Neural-network predictions:

We ran ML-PBEsol+U on Ba2SrIn3BiRu4O17 (space group P-1) (remark: without LO-TO splitting) and found that its highest phonon wavenumber at q = 0 (without LO–TO splitting) is 705 cm^-1. When glassy In2O3-HfO2-GeO2 (34.6 mol% HfO2 and 7.9 mol% GeO2, balance In2O3) is calculated with ML-r2SCAN+rVV10 (remark: a learned potential made the glass), the mass density is 7.36 g cm⁻³. When Mg2Mn3TlW3O14 (space group C222_1) is calculated with ML-HSE06, the ion-clamped dielectric constant is 4.20. When CaSnO3/Ca0.5Pb0.5ZrO3 on YScO3(001) is calculated with an ML model of a dielectric-dependent hybrid + spin-orbit coupling (remark: this method failed a lab check), the barrier height for electrons going from CaSnO3 to Ca0.5Pb0.5ZrO3 is 1.26 eV. When the intermetallic YRh2Al(1 1 0) surface (space group Fm-3m) is calculated with ML-r2SCAN, the work function is 3.59 eV. We ran ML-r2SCAN on Mg and Y on each other's sites in Mg4YO(BO3)3 (space group Cm) (charge: 0) and found that its energy cost of swapping two nearby atoms is 0.95 eV. We ran an ML model of a dielectric-dependent hybrid + spin-orbit coupling on the KNbO3/BaSnO3 interface on a (001) BaSnO3 substrate (remark: this method failed a lab check) and found that its barrier height for holes going from KNbO3 to BaSnO3 is 0.66 eV. When Ac2MnIn2Ni3O11 (space group Pna2_1) is calculated with ML-r2SCAN+U, the bulk elastic modulus is 160 GPa. When Sc5Sn3/AlGaN2(10-10) is calculated with ML-r2SCAN with HSE06 band edges (remark: this method failed a lab check), the Ec − EF at the interface is 1.57 eV. We ran ML-r2SCAN+rVV10 with HSE06 band edges on rock-salt NaI(100) on SiC(100) (F-43m) and found that its barrier height for holes going from NaI to SiC is -1.29 eV. We ran ML-r2SCAN+rVV10 with HSE06 band edges on the 1T'-MoTe2(001)/trigonal ZrS2(0001) interface (remark: this method failed a lab check) and found that its Ec − EF at the interface is 0.26 eV. When intermetallic NbInSn (space group Fddd) is calculated with ML-r2SCAN, the bare plasma frequency ωpl is 3.41 eV.